Estimated by a model fitted to DFT

ML-HSE06 run on cubic boron arsenide (space group #216), hydrogen at an interstitial site adjacent to nickel at an interstitial site (Hᵢ–Niᵢ) (remark: shallow levels aren't counted) finished: (1+/0) charge transition level above the VBM = 0.58 eV
estimated HSE06 run on Si2N2O (space group Cmc21), As on N's site next to F on O's site finished: binding energy (energy released on pairing) for As_N[1+] + F_O[1+] -> (As_N–F_O)[2+] = -0.31 eV
estimated HSE06 run on beta-silicon nitride (space group #176), niobium at the silicon position adjacent to oxygen at an interstitial site (Nb_Si–Oᵢ) (remark: shallow levels aren't counted) finished: (1−/2−) charge transition level above the VBM = 4.62 eV
estimated HSE06 run on GaN (space group P63mc), Zr migration by the interstitial mechanism, wurtzite, charge +2 finished: migration barrier = 1.86 eV
estimated HSE06 run on low quartz (silica), tin at the silicon position adjacent to a silicon vacancy (Sn_Si–V_Si) (remark: shallow levels aren't counted) finished: (1−/2−) charge transition level above the VBM = 4.95 eV
surrogate HSE06 run on monoclinic hafnium oxide, beryllium at the hafnium position adjacent to lutetium at the hafnium position (Be_Hf–Lu_Hf) finished: binding energy (energy released on pairing) for Be_Hf[0] + Lu_Hf[1−] -> (Be_Hf–Lu_Hf)[1−] = 0.8 eV
surrogate HSE06 run on silicon-I, carbon at an interstitial site adjacent to manganese at an interstitial site (Cᵢ–Mnᵢ) finished: binding energy (energy released on pairing) for neutral defects = 2.25 eV
estimated HSE06 run on wurtzite AlN (space group P63mc), S on N's site next to Y on Al's site finished: binding energy (energy released on pairing) for EF = Ev + Eg/2 = -0.08 eV
ML-predicted HSE06 run on rutile TiO2 (space group P42/mnm), F on O's site next to Mn on Ti's site (remark: shallow levels aren't counted) finished: (0/1−) charge transition level below the CBM = 0.21 eV
surrogate HSE06 run on bixbyite indium oxide, Cᵢ migration, q=0 finished: migration barrier = 2.03 eV
ML-predicted r²SCAN run on zircon-type ZrSiO₄, Reᵢ migration, q=+2 finished: migration barrier = 1.19 eV
surrogate r²SCAN run on zincblende cadmium telluride, migration of the Sn_Cd–V_Cd pair, q=-2 finished: migration barrier = 1.38 eV